Estimates for ideal, clean interfaces

Crystal; Method; Remark; W_sep [J/m2]
molybdenum monocarbide (10-10) [P-6m2]/CuAl(001) [C2/m]; ML-r²SCAN+rVV10; -; 3.71
C2/c Cu6Sn5(100) on Fm-3m SrTe(100); ML-r²SCAN+rVV10; this method failed a lab check: work of separation; 0.66
yttrium dihydride (110) [Fm-3m]/calcium orthogermanate (010) [Pnma]; ML-r²SCAN+rVV10; this method failed a lab check: work of separation; 1.49
triiron aluminide (100) [Fm-3m]/CuAu(110) [P4/mmm]; ML-r²SCAN+rVV10; -; 3.25
nickel disilicide (111) [Fm-3m]/strontium zinc oxide (100) [Pnma]; ML-r²SCAN+rVV10; this method failed a lab check: work of separation; 1.52
gallium nitride (110) [F-43m]/zinc metatitanate (10-14) [R-3]; ML-r²SCAN+rVV10; -; 1.02
P63/mmc AgCoO2(10-10) on F-43m AlAs(110); ML-r²SCAN+rVV10; -; 1.27
gallium arsenide (111)B [F-43m]/KPrTe2(0001) [R-3m]; ML-r²SCAN+rVV10; -; 0.55
rubidium hydride (110) [Fm-3m]/zinc rhodium oxide (110) [Fd-3m]; ML-r²SCAN+rVV10; -; 1.99
NbRh3(100) [Pm-3m]/Co2FeSi(110) [Fm-3m]; ML-r²SCAN+rVV10; -; 4.91
palladium monosilicide (011) [Pnma]/Cs2P3(111) [Fmmm]; ML-r²SCAN+rVV10; this method failed a lab check: work of separation; 0.74
Nb5Se4(100) [I4/m]/lanthanum antimonide (100) [Fm-3m]; ML-r²SCAN+rVV10; -; 0.37
zinc oxide (11-20) [P6_3mc]/AlGa3N4(010) [Cm] [wurtzite (11-20)]; ML-r²SCAN+rVV10; -; 3.73
Ti2AlN(0001) [P6_3/mmc]/YCo5(10-10) [P6/mmm]; ML-r²SCAN+rVV10; -; 5.32
Si3Ge(110) [P-4m2] [diamond structure (100)]/Ga2AsP(001) [P-4m2] [zincblende (100)]; ML-r²SCAN+rVV10; -; 2.47
silver(001)/sodium chloride (110) stack; ML-r²SCAN+rVV10; this method failed a lab check: a work of adhesion's change between two substrates; 0.5